| formula | space group | theory | conduction spin splitting [meV] |
|---|---|---|---|
| Ba$_{3}$Si$_{2}$As$_{4}$ | C2/c, no. 15 | ML-r²SCAN + SOC | 0 |
| In$_{2}$Cs$_{2}$As$_{3}$ | C2/m, no. 12 | ML-r²SCAN + SOC | 0 |